Machine-learning estimates, not calculations

[ML-estimated HSE06] litharge-type SnO, substitutional S on the O sublattice next to a F atom at an interstitial site (remark: shallow levels aren't counted): transition level for +1/-1 relative to the VBM = 0.24 eV
[ML-estimated HSE06] TiO2, Be substituting Ti and migrating via a Ti vacancy in charge state -6, anatase: migration barrier = 1.9 eV
[ML-predicted HSE06] hexagonal La2O3, Be_La-In_La pair (remark: shallow levels aren't counted): thermodynamic charge transition level (+2/+1) from the valence band = 0.49 eV
[ML-estimated HSE06] Al2O3 [R-3c], migration of interstitial gallium, corundum, charge -1: long-range migration barrier = 1.55 eV
[estimated HSE06] zinc blende InP [F4̄3m], titanium-on-indium substitution paired with vanadium at an interstitial site: binding energy E_b for neutral defects (> 0 is attractive) = 0.62 eV
[ML-predicted HSE06] quartz-type GeO2, B on Ge's site next to W on Ge's site (remark: shallow levels aren't counted): transition level above valence band (0/-1) = 4.28 eV
[surrogate HSE06] m-ZrO2, extra, interstitial carbon atom beside a missing oxygen atom: equilibrium binding energy at the host's own trapped hole's level = -1.08 eV
[surrogate HSE06] HfSiO4 [I41/amd], H at an interstitial site with substitutional Sr on the Hf site as its nearest neighbour: binding energy (Fermi level at mid-gap) = 1.2 eV
[estimated HSE06] 3C-SiC [F-43m], Cl replacing a C atom next to Cl replacing a C atom: binding energy of the complex formed via Cl_C(+1) + Cl_C(+1) + e⁻ → Cl_C–Cl_C(+1) = 0.45 eV
[ML-estimated HSE06] diamond cubic Si [Fd-3m], single Sb atom replacing Si directly beside the Mn interstitial: binding energy in the neutral charge state = 0.2 eV
[ML-estimated r2SCAN] In2O3 [Ia-3], interstitially diffusing Ga with charge +3, bixbyite: migration barrier = 1.16 eV
[surrogate HSE06] zinc-blende ZnS, N substituting for S beside substitutional Li on the Zn sublattice: binding energy with pair and constituents neutral = 1.07 eV